Surrogate-model predictions

## tetragonal SrTiO3 (I4/mcm), Fe-on-Ti substitution complexed with a F-on-O substitution (Fe_{Ti}–F_{O})
ML-HSE06 results
remark: shallow levels aren't counted
transition level above valence band (+3/+2): 0.36 eV

## monoclinic Ga2O3, Ta-on-Ga substitution complexed with a C-on-O substitution (Ta_{Ga}–C_{O})
estimated HSE06 results
binding energy (positive if they attract) (C_O(+4) + Ta_Ga(+2) → C_O–Ta_Ga(+6)): -2.43 eV

## β-Si3N4, Hf-on-Si substitution complexed with a Fe-on-Si substitution (Hf_{Si}–Fe_{Si})
surrogate HSE06 results
remark: shallow levels aren't counted
transition level above valence band (-2/-3): 5.6 eV

## zinc-blende GaAs (F-43m), Lu_{i} migration, 1+ charge state
estimated r2SCAN results
migration barrier: 1.51 eV